Machine-learning estimates, not calculations

## β-gallium oxide (space group C2/m), Si-on-O substitution next to a Mg-on-Ga substitution (SiO–MgGa)
ML-predicted HSE06 hybrid DFT results
complex binding energy for (Mg_Ga–Si_O)^+1 formed from Mg_Ga^-1 + Si_O^+2 (> 0 is attractive): 1.02 eV